Machine-learning estimates, not calculations

{"formula": "cubic Ca(100) grown on cubic MgSe(100)", "xc": "ML-predicted r²SCAN+rVV10", "remark": "this method failed a lab check: work of separation", "work of separation [J/m2]": 0.96}
{"formula": "cubic V(111) grown on monoclinic Ba2Bi2O5(100)", "xc": "ML-predicted r²SCAN+rVV10", "remark": "this method failed a lab check: work of separation", "work of separation [J/m2]": 2.37}
{"formula": "orthorhombic PtGe(001) grown on cubic ScRh3(100)", "xc": "ML-predicted r²SCAN+rVV10", "work of separation [J/m2]": 3.85}
{"formula": "Fm-3m SnTe(111) on C2/c ZrMo2O8(20-1)", "xc": "ML-predicted r²SCAN+rVV10", "work of separation [J/m2]": 0.44}
{"formula": "tetragonal Ag4SiO4(110) grown on rhombohedral SrCN2(11-20)", "xc": "ML-predicted r²SCAN+rVV10", "work of separation [J/m2]": 1.16}
{"formula": "cubic YPt2(110) grown on rhombohedral Ca2PI(10-14)", "xc": "ML-predicted r²SCAN+rVV10", "remark": "this method failed a lab check: work of separation", "work of separation [J/m2]": 1.56}
{"formula": "hexagonal LaCu2(0001) grown on hexagonal WS2(0001)", "xc": "ML-predicted r²SCAN+rVV10", "remark": "this method failed a lab check: work of separation", "work of separation [J/m2]": 1.16}
{"formula": "cubic YIr2(110) grown on cubic Ba3SnO(110)", "xc": "ML-predicted r²SCAN+rVV10", "work of separation [J/m2]": 1.96}